Properties predicted by machine learning for real and hypothetical materials (not simulated directly)

ML-HSE06, on the structure from r2SCAN run on NiNbTaO6 (C2/m, no. 12) finished: electronic permittivity = 4.80
ML-r2SCAN meta-GGA run on GaN(10-10) contacted by HfRh finished: interface energy = -0.08 J/m²
ML-r2SCAN meta-GGA run on Cs4Li3NpSn2Se8 (Pca21) finished: mean electron effective mass = 6.1 electron masses
ML-GGA-PBEsol run on ZnAlB (P-3m1, no. 164) finished: resistivity at 300 K = 7.0 μΩ cm